Cr3Si on InGaP2(001) by ML-r2SCAN -> specific interfacial energy 1.56 J m-2
Zn2P2O7 (P-1, #2) by ML-r2SCAN -> ε_∞ 2.98
a-Zn0.66Zr0.34O1.34 by ML-r2SCAN+rVV10 (remark: a learned potential made the glass) -> E_form -2.45 eV/atom
P63mc AlN(11-20) on R-3 Y6WO12(01-12), fit 2 by ML-r2SCAN+rVV10 with HSE06 band edges -> valence band offset E_v(AlN) − E_v(Y6WO12) 0.73 eV
lanthanum in tungsten at 700 K by ML-r2SCAN -> free energy of solute segregation to grain boundaries -2.70 eV
BeO(11-20) (P6_3mc)/K2PdCl6(110) (Fm-3m) heterojunction by ML-r2SCAN+rVV10 with HSE06 band edges -> valence band offset E_v(BeO) − E_v(K2PdCl6) -0.11 eV
crystalline MoAlN2/a-HfSiO4 stack by ML-r2SCAN (remark: a learned potential made the glass) -> unrelaxed W_sep 1.68 J m-2
SrLa2Te4 (Pnma, #62) by ML-r2SCAN+rVV10 -> E_f -1.88 eV/atom